A machine-learned model estimated all of the following values to approximate the stated functional; they are not calculations or measurements. Some random noise has been added.

Next is the Mn interstitial at the junction of a-Ga<sub>2</sub>O<sub>3</sub> and Si<sub>3</sub>Ge(001) (remark: an idealized interface; a learned potential made the glass), where ML-predicted r²SCAN puts the segregation energy (dopant energy at the best interface site minus that inside the semiconductor) at -0.1 eV.
Within ML-predicted HSE06, the binding energy (positive if they attract) (between neutral defects) for a defect pair of an interstitial Fe atom and a Br-on-Se substitution in 2H-tungsten(IV) selenide comes to about 0.3 eV.
Property: binding energy of the complex for neutral pair from neutral constituents (isolated defects minus complex); system: a Si substitutional on O next to a Si substitutional on O in α-SnO; ML-predicted HSE06 value: 0.8 eV.
Here the relaxed interfacial work of separation for an overlayer of Sb(0001) on SrF<sub>2</sub>(111) with S impurities at 1.2e15 cm⁻² at the buried interface (remark: not checked against measurements) is given by ML-predicted r²SCAN as about 0.12 J/m².
Modelling Pd on Ga's site next to Ti on Ga's site in zinc-blende GaP (F-43m) with ML-predicted HSE06, one finds that the association energy (positive if bound) for neutral defects is about 1.0 eV.
The ML-predicted HSE06 result for the binding energy of the complex (neutral pair from neutral constituents, isolated defects minus complex) of Ba on Sn's site next to Ge on Sn's site in alpha-SnO (P4/nmm) is about 0.5 eV.
Entry for Co(0001) on Ta<sub>2</sub>O<sub>5</sub>(100) with C at a coverage of 3/4 ML where the two meet (remark: this method failed a lab check: a work of adhesion's change between two substrates): ML-predicted r²SCAN+rVV10 work of adhesion (energy per area to part the interface into relaxed surfaces, leaving the impurity where the energy is lower) = 0.61 J/m².
Density functional theory with ML-predicted HSE06 puts the sequential binding energy (energy with which the preformed neutral cluster holds one further neutral interstitial) for α-germanium containing an extra O atom between lattice sites attached to a vacancy with two Te on neighbouring lattice sites at 1.51 eV.
In the ML-predicted r²SCAN+rVV10 description of a layer of CuAu(101) on a substrate of WO<sub>2</sub>(100) with a sheet density of 7.2e14 C atoms per cm² sandwiched between them (remark: this method has passed no lab check, and failed one on pairs that react), the work of separation after relaxation is about 1.2 J/m².
In the ML-predicted r²SCAN+rVV10 description of the W(110)/C-ended W<sub>2</sub>C(110) interface with B at a dose of 7.5e14 cm^-2 (remark: this method has passed no lab check, and failed one on pairs that react), the impurity-modified work of separation is 3.9 J/m².
ML-predicted r²SCAN interface segregation energy (lowest-energy interface site minus semiconductor bulk site) for interstitial Pd at the interface of RhSi (FeSi type) on Ge(100) (remark: an idealized interface): -1.6 eV.
For a system consisting of the In–Na complex (In$_{\mathrm{Mg}}$–Na$_{\mathrm{i}}$) in MgO, the ML-predicted HSE06 E$_b$ (positive means attraction) for neutral pair from neutral constituents is about 0.54 eV.
For the interstitial detachment energy (cost of moving the added interstitial far from the cluster, all species neutral) of the complex formed when an interstitial vanadium atom joins a vacant site bordered by three Mg in substitutional positions in diamond-cubic Ge (Fd-3m), ML-predicted HSE06 yields 2.6 eV.
Result for the N interstitial where Hf<sub>5</sub>Si<sub>3</sub> meets Ge(110) (remark: an idealized interface), ML-predicted r²SCAN level, interface segregation energy: -3.0 eV.
The predicted best-site segregation energy for an interface between NiSi (MnP type) and Ge(110) containing the Ta_i defect (remark: an idealized interface), using ML-predicted r²SCAN, is about -2.9 eV.
The short answer is that the ML-predicted HSE06 binding energy (positive if they attract) (between neutral defects) for the lanthanum–strontium complex (La_Si–Sr_Si) in diamond cubic Si (Fd-3m) is about 1.87 eV.
Checked the ML-predicted HSE06 binding energy of the complex (positive = bound) for neutral pair from neutral constituents for interstitial Ag adjacent to interstitial vanadium in diamond cubic Si and got 0.72 eV.
